{"compound": "Zr2Mo3Ir", "space_group": "P63/mmc", "method": "ML-r2SCAN", "elastic constant (C11) [GPa]": 318}
{"compound": "Sr2MgRhSn4", "space_group": "#38", "method": "ML-r2SCAN", "Young's modulus [GPa]": 63}
{"compound": "SrPd4CuSn2", "space_group": "#166", "method": "ML-r2SCAN", "elastic constant (C44) [GPa]": 17.7}
{"compound": "Fe6P4C2O23", "space_group": "#14", "method": "ML-r2SCAN+U", "distance to the next conduction band of its spin [eV]": 0.00}
{"compound": "Ba4NiFeN4", "space_group": "#8", "method": "ML-r2SCAN", "density [g/cm³]": 5.55}
{"compound": "Sr5Y10Mn4Zn6", "space_group": "#127", "method": "ML-r2SCAN", "absorption of a small sphere in water (400 to 700 nm) [μm²/μm³]": 27.3}
{"compound": "LiSr4Co3N6", "space_group": "Im-3m", "method": "ML-r2SCAN", "interband ε2 (3 eV)": 5.91}
{"compound": "Al5GaCoTe4Se4", "space_group": "#31", "system": "temperature: 300 K", "method": "ML-r2SCAN+rVV10", "lattice thermal conductivity [W/(m K)]": 5.5}